# Approximate values from a learned model for materials that may not exist

[ML-r2SCAN+rVV10] CsBe2SbCl8 (space group R-3): shear modulus G = 7.8 GPa